crystal & space group & system & method & remark & result \\
\hline
Cs2PbGe & I41cd & (112) surface & ML-r²SCAN & - & surface energy 0.19 J/m2 \\
Hf1 Nb3 O6 & R-3, no. 148 & As_O defect, in the growth that favours it most & ML-r2SCAN with HSE06 band edges & further charges may be stable & defect formation enthalpy with the Fermi energy at midgap 2.42 eV \\
Ni2 O5 Sn1 & Cc, no. 9 & - & ML-r2SCAN+U & - & formation energy from the elements -1.25 eV atom⁻¹ \\
C20H32CdN4O6S2 & P-1 & - & ML-r2SCAN+rVV10 & - & bulk elastic modulus 15.2 GPa \\
HgZn2Te3 & Cmc21 & Te on Zn's site & ML-r2SCAN+rVV10 with HSE06 band edges & further charges may be stable & (0/+1) level relative to the valence band maximum 0.35 eV \\
Co(0001)/MgF₂(100) (rutile structure) interface & - & - & ML-r2SCAN+rVV10 with HSE06 band edges & - & n-type Schottky barrier 3.00 eV \\
SiO₂/HfO₂ (amorphous, oxide dipole layer with Pr/Zr = 75/25) & - & - & ML-r²SCAN & a learned potential made the glass; this method failed a lab check; the HfO2 is largely crystalline & gate threshold voltage shift -0.493 V \\
Ni1 Si64 & R-3m, no. 166 & B_Si defect & an ML model of the study of a defect (r2SCAN, against HSE06's band edges) & further charges may be stable & formation energy of the defect with the Fermi level at mid-gap, under growth conditions that favour it 0.71 eV \\
Ga5 P3 Se3 & Pmm2, no. 25 & N_P defect & ML-HSE06 & further charges may be stable & (-1/0) level relative to the valence band maximum 1.40 eV \\
Al2 Zr3 & P4/mbm, no. 127 & - & ML-r2SCAN, quasi-harmonic to first order & - & mean linear thermal expansion coefficient at 300 K from r2SCAN 7.9 ×10⁻⁶ K⁻¹ \\
F1 Ga1 O1 & P4/nmm, no. 129 & S_F defect, in the growth that favours it most & ML-r2SCAN with HSE06 band edges & further charges may be stable & defect formation enthalpy with the Fermi energy at midgap 2.38 eV \\
Sr2LaO3 & P4/nmm & - & ML-r²SCAN & - & predicted bandgap energy 0.00 eV \\
amorphous In0.6Y0.4O1.29N0.14 on Si & - & - & ML-r2SCAN with hybrid band edges & a learned potential made the glass; this method failed a lab check & electron injection barrier -0.54 eV \\
SrAg2S2 & Pnma & neutral Sr vacancy, Sr-rich & ML-r2SCAN+rVV10 & - & energy of formation 5.93 eV \\
Al1 Ba2 N5 Ti1 Zr1 & R3, no. 146 & - & ML-r²SCAN & without LO-TO splitting & top zone-centre optical mode 810 cm-1 \\
amorphous silicon calcium oxynitride (Si₀.₆₈Ca₀.₃₂O₀.₉₄₈N₀.₄₈₈) & - & - & ML-r2SCAN+rVV10 & a learned potential made the glass & mass density ρm 2.81 g/cc \\